## Fm-3m Tl2PtCl6 (100) on an I4/mmm Sr4As2O (001) substrate
ML-r2SCAN+rVV10 results
remark: this method failed a lab check
work of separation (WoS): 0.56 J m⁻²

## La3Pd2Zn4 (C2/m), palladium–zinc anti-site defect pair, charge: 0
ML-r2SCAN results
formation energy of a close antisite pair: 0.20 eV

## Cd4ZnS5 (P63mc), neutral S vacancy, S-rich
ML-r2SCAN results
E_f: 2.76 eV

## Al3Au/ZrO2 gate stack
ML-r2SCAN results
remark: a learned potential made the glass; this method failed a lab check
effective work function (EWF): 3.62 eV